Surrogate-model predictions

Calculations on a nearest-neighbor pair of a silicon atom occupying a hafnium site and substitutional scandium on the hafnium sublattice in polar orthorhombic HfO2 with estimated HSE06 (remark: shallow levels aren't counted) yield a 0/-1 thermodynamic level (from VBM) of 1.13 eV. With ML-predicted HSE06, we obtain for a nearest-neighbor pair of interstitial nickel and a sodium atom at an interstitial site in θ-Al2O3 an energy gain upon Na_i(+1) + Ni_i(+1) → Na_i–Ni_i(+2) of -0.41 eV. With surrogate HSE06, we obtain for Y on C's site next to interstitial N in 4H-SiC (remark: shallow levels aren't counted) a ε(0/-1) referenced to the valence band edge of 2.48 eV.